Surrogate-model predictions

{"compound": "silicon", "system": "Pt_Si substitution next to interstitial Si", "method": "estimated HSE06", "E_B (neutral) [eV]": 2.51}
{"compound": "cuprite (Cu2O)", "system": "nearest-neighbour pair of S substituting for O and a single F interstitial", "method": "ML-HSE06", "neutral-state association energy [eV]": 0.78}